A fitted model's guesses for possibly hypothetical materials (not first-principles results)

AlLa2N5W (space group Imm2), N interstitial | ML-HSE06 (remark: further charges may be stable) | donor level (0/+1) above Ev 1.06 eV
GaAl3N4 (space group Pmn21), interstitial Al | ML-HSE06 (remark: further charges may be stable) | donor level (0/+1) above Ev 4.37 eV
Ba3Sn2 (space group P43212), Au on Sn's site | ML-HSE06 (remark: further charges may be stable) | donor level (0/+1) above Ev 0.40 eV
SrY2O4 (strontium yttrium oxide) (space group Fd-3m), Cl substituting for O | ML-HSE06 (remark: further charges may be stable) | donor level (0/+1) above Ev 5.07 eV